According to ML-r²SCAN, a-SiO₂/(Eu,Nb)Ox/a-HfO₂ (Eu:Nb = 50:50 in the interlayer) (remark: a learned potential made the glass; this method failed a lab check; the HfO2 is largely crystalline) has a threshold shift of -0.236 V.
At the ML-r²SCAN level, amorphous SiO2/HfO2 with an oxide layer of 50% B and 50% Tm, at 10.9×10¹⁴ cations/cm² (remark: a learned potential made the glass; this method failed a lab check; the HfO2 is largely crystalline) shows a threshold shift of -0.191 V.
At the ML-r²SCAN level, a-SiO₂/(B,Ca)Ox/a-HfO₂ (B:Ca = 75:25 in the interlayer) (remark: a learned potential made the glass; this method failed a lab check; the HfO2 is largely crystalline) shows a threshold shift of -0.463 V.
According to ML-r²SCAN, amorphous SiO2/HfO2 with an oxide layer of 75% Tl and 25% Sc (remark: a learned potential made the glass; this method failed a lab check; the HfO2 is largely crystalline) has a threshold shift of -1.001 V.
According to ML-r²SCAN, a-SiO₂/(Ag,V)Ox/a-HfO₂ (Ag:V = 75:25 in the interlayer) (remark: a learned potential made the glass; this method failed a lab check; the HfO2 is largely crystalline) has a threshold shift of -0.843 V.
At the ML-r²SCAN level, amorphous SiO2/HfO2 with an oxide layer of 75% Ga and 25% Nb (remark: a learned potential made the glass; this method failed a lab check; the HfO2 is largely crystalline) shows a threshold shift of 0.091 V.
At the ML-r²SCAN level, amorphous SiO2/HfO2 with an oxide layer of 75% Be and 25% Ga (remark: a learned potential made the glass; this method failed a lab check; the HfO2 is largely crystalline) shows a threshold shift of 0.136 V.
According to ML-r²SCAN, a-SiO₂/(Bi,Ca)Ox/a-HfO₂ (Bi:Ca = 50:50 in the interlayer) (remark: a learned potential made the glass; this method failed a lab check; the HfO2 is largely crystalline) has a threshold shift of -0.878 V.